| crystal | theory | remark | mass density [g/cm3] |
|---|---|---|---|
| non-crystalline Ge–Si–Sb–S (44 at.% Ge, 7 at.% Si, 16 at.% Sb and 33 at.% S) | ML-r²SCAN+rVV10 | a learned potential made the glass | 4.20 |
| amorphous Zr33Hf29La25Nb13 oxide | ML-r²SCAN+rVV10 | a learned potential made the glass | 6.68 |